Crystal & Space group & System & Functional & Remark & Result \\
\hline
tetragonal Ba2InSb2F & P42/mcm & - & ML-HSE06 & - & optical permittivity ε_opt 8.4 \\
Co2FeGa(110)/SnO2(100) interface & - & - & ML-r2SCAN+rVV10 & this method failed a lab check & work of separation 1.98 J/m2 \\
ZnxCd1−xSe (x = 0.5625)/MgTe heterojunction, (110) orientation, at the in-plane lattice constant of CdTe & - & - & ML-HSE06 + SOC & this method failed a lab check & hole barrier from Zn0.5625Cd0.4375Se into MgTe 0.29 eV \\
ML PbI2 contacted by Au(110) & - & - & ML-r2SCAN+rVV10 & - & work of adhesion W_adh for rigid separation 0.48 J/m2 \\
rhombohedral NaPO3NH3 & R-3 & (10-10)-oriented surface, from the bulk band edges & ML-r2SCAN & - & IP 6.44 eV \\
bilayer MgAl2Se4 & - & - & ML-r2SCAN+rVV10 & this method failed a lab check & work of separation 0.234 J/m2 \\
Ti3Rh5 on diamond(001) & - & - & ML-r2SCAN & - & interfacial energy 3.96 J/m2 \\
tetragonal magnesium zinc telluride (MgZnTe2) & P-4m2 & tantalum substituting for zinc (Ta(Zn)) & ML-r2SCAN+rVV10 with HSE06 band edges & further charges may be stable & (+/0) level relative to the valence band maximum 1.39 eV \\
amorphous Si–Sb–S (34 at.% Si, 21 at.% Sb and 45 at.% S) & - & - & ML-r2SCAN+rVV10 & a learned potential made the glass & volumetric mass density 2.90 g/cc \\
monoclinic intermetallic TiAl2 & C2/m & (42-1)-oriented surface & an ML model of the study of adsorption in HSE06+D4 (starting from r2SCAN's structures) & - & energy of adsorption of CO from the D4-corrected HSE06 hybrid functional -2.24 eV \\
Ag2WO4 & Pnnm & neutral O vacancy, O-rich & ML-r2SCAN & - & defect formation enthalpy ΔHf 3.44 eV \\
rhombohedral HfTa2CN2 & R-3m & (0001)-oriented surface & ML-r2SCAN & - & electron work function 5.04 eV \\
orthorhombic KLa8Al7Cu14Te30 & Cmc21 & - & ML-r2SCAN & - & electron band mass 1.06 m0 \\
GaAs1−xSbx (x = 0.875)/Al0.125Ga0.875As0.9375Sb0.0625 heterojunction, (001) orientation, at the in-plane lattice constant of GaAs & - & - & ML-HSE06 + SOC & this method failed a lab check & hole barrier from GaAs0.125Sb0.875 into Al0.125Ga0.875As0.9375Sb0.0625 1.00 eV \\
orthorhombic intermetallic AgSn3 & Cmce & Ag_Sn–Sn_Ag double antisite, charge: 0 & ML-r2SCAN & - & energy cost of swapping two nearby atoms 0.47 eV \\
PtCoO2(01-12)/Ba2TiO4(10-1) stack & - & - & ML-r2SCAN+rVV10 with HSE06 band edges & this method failed a lab check & Schottky barrier to the conduction band 3.10 eV \\
bcc Mo & - & dilute Ca impurity & ML-r2SCAN & - & enthalpy of solution from the pure element 2.86 eV \\
In0.375Al0.625P0.9375Sb0.0625/Si1−xGex (x = 0.5) heterojunction, (110) orientation, at the in-plane lattice constant of GaAs & - & - & ML-HSE06 + SOC & this method failed a lab check & electron barrier from In0.375Al0.625P0.9375Sb0.0625 into Si0.5Ge0.5 -0.16 eV \\
Zn0.3125Cd0.6875Se/InP on InP(001) & - & - & ML-HSE06 + SOC & this method failed a lab check & electron barrier from Zn0.3125Cd0.6875Se into InP 0.16 eV \\
orthorhombic yttrium tin antimonide (Y5Sn6Sb) & Cmmm & - & ML-r2SCAN & - & plasma frequency ωp 4.06 eV \\
amorphous lanthanum aluminum silicon oxide (Al/(La+Al+Si) = 0.26, Si/(La+Al+Si) = 0.18) & - & - & ML-r2SCAN & a learned potential made the glass & per-atom formation energy -3.45 eV atom⁻¹ \\
gold in copper at 550 K & - & - & ML-r2SCAN & - & grain boundary segregation free energy -0.33 eV \\
KCuMgTe2 & Pnma & - & ML-r2SCAN & - & shear elastic modulus 14.9 GPa \\
amorphous In50W30Ge20 oxide & - & - & ML-r2SCAN & a learned potential made the glass & DC dielectric constant 12.6 \\
amorphous Sr83Si17 oxynitride with 50% N & - & - & ML-r2SCAN+rVV10 & a learned potential made the glass & energy of formation ΔEf -1.99 eV atom⁻¹ \\
InxGa1−xP (x = 0.1875)/AlxGa1−xAs (x = 0.1875) heterojunction, (001) orientation, at the in-plane lattice constant of GaAs & - & - & ML-HSE06 + SOC & this method failed a lab check & hole barrier from In0.1875Ga0.8125P into Al0.1875Ga0.8125As -0.25 eV \\
a-SiO2/a-HfO2 (oxide layer: 50% Ti + 50% Y) & - & - & ML-r2SCAN & a learned potential made the glass; this method failed a lab check; the HfO2 is largely crystalline & threshold voltage shift ΔVth -0.182 V \\
amorphous Si–As–Te–S (5 at.% Si, 52 at.% As, 11 at.% Te and 32 at.% S) & - & - & ML-r2SCAN & a learned potential made the glass & DC dielectric constant 12.1 \\
La2RhZn6 & Cmmm & - & ML-r2SCAN & - & plasma frequency ωp 3.81 eV \\
InAs1−xSbx (x = 0.125)/GaAs1−xSbx (x = 0.75) heterojunction, (001) orientation, at the in-plane lattice constant of InP & - & - & ML-HSE06 + SOC & this method failed a lab check & hole barrier from InAs0.875Sb0.125 into GaAs0.25Sb0.75 -0.29 eV \\
tetragonal intermetallic Mg2NiIr5Rh2 & P4/mbm & (110)-oriented surface & ML-RPBE & - & DFT-RPBE OH adsorption energy -0.38 eV \\
Hf2AlSi3 & Amm2 & - & ML-r2SCAN & - & estimated energy gap 0.00 eV \\